Estimates for ideal, clean interfaces

[ML-r2SCAN+rVV10] pyrite-type PdSb2(110) on antifluorite Mg2Si(110) (remark: this method failed a lab check: work of separation): ideal work of separation = 1.63 J m-2
[ML-r2SCAN+rVV10] Fm-3m Co2FeGa(100) on F-43m CdTe(100) (remark: this method failed a lab check: work of separation): ideal work of separation = 1.71 J m-2